# Estimates from a network trained on simulations

Sr2Au4ZnAs3 in P-4m2, tetragonal | ML-r2SCAN meta-GGA | R at λ = 450 nm: 47.3 %
SrZr4MnAu2N2 in P4/mmm, tetragonal | ML-r2SCAN meta-GGA | R at λ = 450 nm: 45.6 %
Y2Sc3Pd6Pt in P1, triclinic | ML-r2SCAN meta-GGA | R at λ = 450 nm: 41.8 %
FePd4AlP in P4/mmm, tetragonal | ML-r2SCAN meta-GGA | R at λ = 450 nm: 56.4 %
Mo4CuPt5 in P4/mmm, tetragonal | ML-r2SCAN meta-GGA | R at λ = 450 nm: 62.8 %
Ba28Mg4Zr21InAu9 in R-3m, rhombohedral | ML-r2SCAN meta-GGA | R at λ = 450 nm: 51.9 %
Sr2PdPt4Cu3 in P-4m2 | ML-r2SCAN meta-GGA | R at λ = 450 nm: 51.9 %
Y2Ni2Au in P4/mbm, tetragonal | ML-r2SCAN meta-GGA | R at λ = 450 nm: 55.0 %
Mn2Co2RhPtMg2 in P-4m2 | ML-r2SCAN meta-GGA | R at λ = 450 nm: 52.9 %
Ba3Zn4Ga2Ni3Ru2Pt6 in P4mm, tetragonal | ML-r2SCAN meta-GGA | R at λ = 450 nm: 51.4 %
Zn2Cu4InSb3 in P-4m2 | ML-r2SCAN meta-GGA | R at λ = 450 nm: 60.9 %
La4Fe3Te4P4Ru in I4mm, tetragonal | ML-r2SCAN meta-GGA | R at λ = 450 nm: 39.3 %
In6Pt4Rh2Au3 in P4/mmm, tetragonal | ML-r2SCAN meta-GGA | R at λ = 450 nm: 49.7 %
ZrMn14W in Cmmm | ML-r2SCAN meta-GGA | R at λ = 450 nm: 48.6 %
MgNbRuNi in F-43m, cubic | ML-r2SCAN meta-GGA | R at λ = 450 nm: 56.0 %
LaCo2GeAs in I4mm | ML-r2SCAN meta-GGA | R at λ = 450 nm: 40.5 %
Ti10AuSnSb4 in I422, tetragonal | ML-r2SCAN meta-GGA | R at λ = 450 nm: 42.3 %
YNi3Cu9 in C2/m, monoclinic | ML-r2SCAN meta-GGA | R at λ = 450 nm: 57.3 %
La5GaCs4 in I4/m, tetragonal | ML-r²SCAN+rVV10 | R at λ = 450 nm: 52.7 %
Na2Al6Ni3Sn2Au5 in Fmm2 | ML-r2SCAN meta-GGA | R at λ = 450 nm: 54.3 %
HoTiCo4Tc2B6 in Fmm2, orthorhombic | ML-r2SCAN meta-GGA | R at λ = 450 nm: 50.7 %
BAgZn6 in I4mm, tetragonal | ML-r2SCAN meta-GGA | R at λ = 450 nm: 70.1 %
La4AlGe3Ir in Fmmm, orthorhombic | ML-r2SCAN meta-GGA | R at λ = 450 nm: 45.2 %
Cu14AuAl in Amm2, orthorhombic | ML-r2SCAN meta-GGA | R at λ = 450 nm: 59.9 %
MgLuIn4 in C2/m | ML-r2SCAN meta-GGA | R at λ = 450 nm: 72.5 %
Y2Rh3PdIn2 in P3m1, trigonal | ML-r2SCAN meta-GGA | R at λ = 450 nm: 52.0 %
Ti4Cu3Al in Pmm2, orthorhombic | ML-r2SCAN meta-GGA | R at λ = 450 nm: 48.5 %
Sc3Co2PdSn3 in P-62m, hexagonal | ML-r2SCAN meta-GGA | R at λ = 450 nm: 51.4 %
Zn7Cu3 in C2/m, monoclinic | ML-r2SCAN meta-GGA | R at λ = 450 nm: 73.6 %
SrCd2Ni9Mo6P5 in P-3m1, trigonal | ML-r2SCAN meta-GGA | R at λ = 450 nm: 51.5 %
CsPtGe in P63/mmc | ML-r2SCAN meta-GGA | R at λ = 450 nm: 35.6 %
Sc3Ga4Co2CuAg5 in C2/m, monoclinic | ML-r2SCAN meta-GGA | R at λ = 450 nm: 50.0 %